Surrogate-model predictions for known or invented materials (not first-principles results):

Task: estimate the ML-PBE0 result for AlIn3Ga2O9 (R3c, rhombohedral).
Answer: static permittivity 13.2

Q: What does ML-r²SCAN give for the (211) surface of Ca5GeSi2 (I4/mcm)?
A: The work function is 2.90 eV.

Q: What does ML-r2SCAN+rVV10 give for Fm-3m NaCl(100) on Cmcm Pd3S(110) (remark: this method failed a lab check)?
A: The work of separation is 0.65 J/m².

Task: estimate the ML-HSE06 result for AgInSiS4 (Imma, orthorhombic).
Answer: electronic permittivity 6.67

Task: estimate the ML-r²SCAN result for Co37Ni31Fe17Zr15 glass (remark: a learned potential made the glass).
Answer: formation energy -0.06 eV/atom

Task: estimate the ML-r²SCAN result for the LaMgSn (101) surface (Pnma, orthorhombic).
Answer: work function 2.86 eV

Q: What does ML-r²SCAN give for Co86Zr7Hf7 glass (remark: a learned potential made the glass)?
A: The density is 9.39 g/cm³.

Q: What does ML-r²SCAN give for TiO2-GeO2-SiO2 glass (23 mol% GeO2 and 20 mol% SiO2, balance TiO2) (remark: a learned potential made the glass)?
A: The static dielectric constant is 12.9.

Task: estimate the ML-r²SCAN result for B2O3-La2O3 glass (31 mol% La2O3, balance B2O3) (remark: a learned potential made the glass).
Answer: static dielectric constant 10.6

Task: estimate the ML-r2SCAN+rVV10 result for MgO-ZrO2 glass (molar ratio 80:20) (remark: a learned potential made the glass).
Answer: Young's modulus 129 GPa

Q: What does ML-PBEsol give for Mn8N (Fm-3m, cubic)?
A: The resistivity at 300 K is 86 μΩ cm.

Q: What does ML-RPBE give for the Fe3CoGa (120) surface (Cm, monoclinic)?
A: The adsorption energy of H by RPBE is -0.61 eV.

Task: estimate the ML-PBEsol result for the Ti8AlIr3PtO2 (112) surface (P4mm, tetragonal).
Answer: surface energy 2.18 J/m²

Task: estimate the ML-r²SCAN result for the KLaTiTaO6 (114) surface (P-4m2, tetragonal).
Answer: work function 2.44 eV

Task: estimate the ML-HSE06 result for NaSrAlF6 (Pna21, orthorhombic).
Answer: estimated band gap 9.54 eV

Task: estimate the ML-HSE06 on a learned potential's paths result for oxygen vacancy (V_O) diffusion in Sc2O3 (Ia-3, cubic) (ion charge: -2, path: the easiest).
Answer: migration barrier 0.93 eV